Machine-learning estimates for real and hypothetical materials (not first-principles results).

With ML-r2SCAN+rVV10, we obtain for Ca2P2S6 (R-3) (at T = 300 K) an isotopically pure lattice thermal conductivity of 3 W/(m K).

With ML-r2SCAN, we obtain for Yb on CdSe(000-1) an interface energy of -3.8 J/m².

With ML-r2SCAN+D3, we obtain for non-crystalline Te-As-Se-Sb (12 at.% As, 9 at.% Se and 7 at.% Sb, balance Te) (remark: a learned potential made the glass) a formation energy of 0.1 eV/atom.

Calculations on intermetallic Sc4CoPd (C2/c) with ML-r2SCAN yield a plasma frequency of 1.9 eV.